ML-r2SCAN predicts that tetragonal As2Ir3RhSi4 (P-4m2) has a plasma frequency of 4.34 eV.